Machine-learning estimates, not calculations

According to estimated r2SCAN+rVV10, Pb(111) on HfO2(001) (baddeleyite structure) (remark: this method failed a lab check: a work of adhesion's change between two substrates) has a W_sep of 0.53 J/m2.
According to estimated r2SCAN+rVV10, a ZrN(100)/ZrAl3(101) stack has a W_sep of 2.18 J/m2.